Surrogate-model predictions

| Formula | Space group | System | Theory | Remark | Result |
|---|---|---|---|---|---|
| hafnon, HfSiO4 | - | tantalum atom occupying a hafnium site next to an Y_Hf substitution | surrogate HSE06 | shallow levels aren't counted | thermodynamic -1/-2 level above the valence band 6.09 eV |
| monoclinic ZrO2 | - | Ga_O substitutional defect directly beside In on the Zr sublattice | ML-predicted HSE06 | shallow levels aren't counted | transition level for -1/-2 relative to the VBM 3.5 eV |
| cubic Sc2O3 | Ia-3 | Zr on Sc's site next to interstitial Cl | ML-predicted HSE06 | shallow levels aren't counted | thermodynamic charge transition level (-1/-2) from the valence band 5.28 eV |
| wurtzite AlN | P63mc | nearest-neighbor pair of silicon substituting for aluminum and a P_Al substitution | estimated HSE06 | shallow levels aren't counted | transition level above valence band (+1/-1) 4.46 eV |
| baddeleyite-type HfO2 | - | Al at a site normally held by Hf next to an interstitial Hf atom | ML-predicted HSE06 | shallow levels aren't counted | transition level above valence band (+3/+2) 3.8 eV |
| diamond | - | Sn_C-Cr_i pair | ML-estimated HSE06 | shallow levels aren't counted | position of the +1/0 level above the VBM 3.46 eV |
| zinc-blende GaAs | F-43m | complex of Sc on the Ga site and interstitial Cu | ML-HSE06 | shallow levels aren't counted | +1/-1 level, VBM-referenced 1.33 eV |
| anatase TiO2 | I41/amd | Ag on Ti's site next to interstitial N | estimated HSE06 | shallow levels aren't counted | -1/-2 level relative to the VBM 2.58 eV |
| tetragonal SrTiO3 | I4/mcm | Ti on Sr's site next to interstitial N | ML-HSE06 | shallow levels aren't counted | transition level above valence band (+5/+4) 0.91 eV |
| rock-salt MgO | - | Cd on Mg's site next to Nb on Mg's site | ML-predicted HSE06 | shallow levels aren't counted | transition level above valence band (+2/+1) 3.69 eV |
| wurtzite GaN | - | first-neighbour pair formed by Na substituting for Ga and a vacancy left by a missing Ga atom | estimated HSE06 | shallow levels aren't counted | transition level for -1/-2 relative to the VBM 2.11 eV |
| cubic BN | - | nearest-neighbor pair of Ca on the B site and C replacing a N atom | ML-predicted HSE06 | shallow levels aren't counted | -1/-2 level, VBM-referenced 3.24 eV |
| β-Si3N4 | - | I on N's site next to Sr on Si's site | estimated HSE06 | shallow levels aren't counted | 0/-2 charge-state transition energy above the VBM 4.53 eV |
| Hf0.5Zr0.5O2 in hafnia's polar orthorhombic form, with Hf and Zr in alternate (001) planes | - | single N interstitial directly beside substitutional Be on the Zr site | estimated HSE06 | shallow levels aren't counted | +3/+1 level, VBM-referenced 1.51 eV |
| wurtzite BeO | P63mc | As on Be's site next to I on O's site | estimated HSE06 | shallow levels aren't counted | transition level above valence band (+2/+1) 4.81 eV |
| α-SnO | P4/nmm | Na replacing a Sn atom paired with substitutional Te on the O sublattice | surrogate HSE06 | shallow levels aren't counted | transition level above valence band (+1/0) 0.31 eV |